Estimates, from a fitted model

compound | ML-estimated band gap [eV]
YTi0.85Sc0.15O3 1.3
Sc2In21As14P9 0.9
KGeCl2.4Br0.6 3.5
Ga0.26In0.74As0.3Sb0.7 0.27
Cs2SnBr5.98I0.02 3.1
Ge0.36Sn0.64Te 0.45
Pr3AsSe5Br2 1.8
Zn3Ga2Se6 2.4